In₀.₀₆₂₅Al₀.₀₆₂₅Ga₀.₈₇₅P–InₓAl₁₋ₓP (x = 0.5) heterointerface, pseudomorphic on GaAs(001) | ML-HSE06 + spin-orbit coupling (remark: this method failed a lab check) | valence-band edge of the first layer above that of the second layer: 0.42 eV
GaP–AlAs₁₋ₓPₓ (x = 0.4375) heterointerface, pseudomorphic on GaAs(001) | ML-HSE06 + spin-orbit coupling (remark: this method failed a lab check) | valence-band edge of the first layer above that of the second layer: 0.44 eV
InAs₁₋ₓSbₓ (x = 0.5)–InₓAl₁₋ₓSb (x = 0.1875) heterointerface, pseudomorphic on InP(001) | ML-HSE06 + spin-orbit coupling (remark: this method failed a lab check) | valence-band edge of the first layer above that of the second layer: 0.13 eV
AlₓGa₁₋ₓSb (x = 0.4375)–CdSe heterointerface, pseudomorphic on GaAs₀.₅Sb₀.₅(110) | ML-HSE06 + spin-orbit coupling (remark: this method failed a lab check) | valence-band edge of the first layer above that of the second layer: 1.47 eV
Si₁₋ₓGeₓ (x = 0.84375)–Fe heterointerface, pseudomorphic on Ge(110) | ML-HSE06 + spin-orbit coupling (remark: this method failed a lab check) | valence-band edge of the first layer above that of the second layer: 0.90 eV
In0.75Ga0.25As/GaAs0.0625Sb0.9375 on In0.375Ga0.625As(110) | ML-HSE06 + spin-orbit coupling (remark: this method failed a lab check) | valence-band edge of the first layer above that of the second layer: -0.74 eV
In₀.₅₆₂₅Al₀.₁₈₇₅Ga₀.₂₅As–Ge heterointerface, pseudomorphic on Si₀.₆₅₆₂₅Ge₀.₃₄₃₇₅(001) | ML-HSE06 + spin-orbit coupling (remark: this method failed a lab check) | valence-band edge of the first layer above that of the second layer: -0.48 eV
Si0.65625Ge0.21875Sn0.125/Si0.78125Ge0.21875 on Si(001) | ML-HSE06 + spin-orbit coupling (remark: this method failed a lab check) | valence-band edge of the first layer above that of the second layer: 0.45 eV
In₀.₁₈₇₅Al₀.₅₆₂₅Ga₀.₂₅P–Ge heterointerface, pseudomorphic on GaAs(001) | ML-HSE06 + spin-orbit coupling (remark: this method failed a lab check) | valence-band edge of the first layer above that of the second layer: -1.30 eV
In0.0625Ga0.9375As/Al0.4375Ga0.5625As0.9375Sb0.0625 on GaSb(110) | ML-HSE06 + spin-orbit coupling (remark: this method failed a lab check) | valence-band edge of the first layer above that of the second layer: 0.14 eV
Si0.78125Ge0.21875/Si on InP(001) | ML-HSE06 + spin-orbit coupling (remark: this method failed a lab check) | valence-band edge of the first layer above that of the second layer: 0.11 eV
In0.875Al0.125Sb/AlSb on In0.75Ga0.25Sb(001) | ML-HSE06 + spin-orbit coupling (remark: this method failed a lab check) | valence-band edge of the first layer above that of the second layer: 0.25 eV
InₓAl₁₋ₓSb (x = 0.5625)–HgₓCd₁₋ₓTe (x = 0.1875) heterointerface, pseudomorphic on CdTe(001) | ML-HSE06 + spin-orbit coupling (remark: this method failed a lab check) | valence-band edge of the first layer above that of the second layer: 0.42 eV
CdS₀.₃₁₂₅Se₀.₆₂₅Te₀.₀₆₂₅–GaAs₁₋ₓSbₓ (x = 0.375) heterointerface, pseudomorphic on InP(110) | ML-HSE06 + spin-orbit coupling (remark: this method failed a lab check) | valence-band edge of the first layer above that of the second layer: -1.11 eV
In₀.₁₂₅Ga₀.₈₇₅As₀.₁₂₅Sb₀.₈₇₅–InₓAl₁₋ₓP (x = 0.875) heterointerface, pseudomorphic on InP(110) | ML-HSE06 + spin-orbit coupling (remark: this method failed a lab check) | valence-band edge of the first layer above that of the second layer: 1.33 eV
AlₓGa₁₋ₓAs (x = 0.3125)–InₓAl₁₋ₓP (x = 0.625) heterointerface, pseudomorphic on GaP(001) | ML-HSE06 + spin-orbit coupling (remark: this method failed a lab check) | valence-band edge of the first layer above that of the second layer: 0.48 eV